ML estimates for real and hypothetical materials (not first-principles results):

When VPd$_{3}$ in contact with Ge(110) is calculated with ML-r2SCAN with HSE06 band edges (remark: this method failed a lab check), the p-type barrier height is 0.03 eV. We ran ML-r²SCAN on Ba4ScAl3Si4N12 (space group C2/c) and found that its F$_{vib}$(200 K) is 73.0 meV atom⁻¹. We ran ML-r²SCAN on ScAu6In (space group C2/m) and found that its DOS at the Fermi level (SOC included) is 0.306 per eV per atom. We ran ML-r²SCAN on VFeNiPd (space group No. 2) and found that its spectral reflectance R(λ) at 633 nm is 62.1 %. When amorphous Al$_{2}$O$_{3}$-SiO$_{2}$-SrO (molar ratio 31.6:39.5:28.9) is calculated with ML-r2SCAN+rVV10 (remark: a learned potential made the glass), the average cation coordination is 4.76. When the Pb-terminated PbTiO$_{3}$(100)/In(101) interface is calculated with ML-r2SCAN+rVV10 (remark: this method failed a lab check), the angle of contact is 89 degrees. We ran ML-r²SCAN on CsH (space group No. 225) and found that its F$_{vib}$(1000 K) is -392 meV atom⁻¹. When CsNaAl$_{2}$Br$_{8}$ (space group No. 148) is calculated with ML-r2SCAN+rVV10 shifted to the HSE06 gap, the long-wavelength birefringence is 0.0042.